Estimates from a network trained on simulations for real and hypothetical materials (not first-principles results)

non-crystalline LaSbSe (atomic ratio La:Sb:Se = 24:25:51)
functional: ML-r2SCAN with HSE06's shift
remark: a learned potential made the glass; this method failed a lab check
estimated Tauc band gap: 1.52 eV

(0001)-oriented Zr4AlN3 surface (space group P6_3/mmc)
functional: ML-RPBE
ΔE_OH* (RPBE): -2.35 eV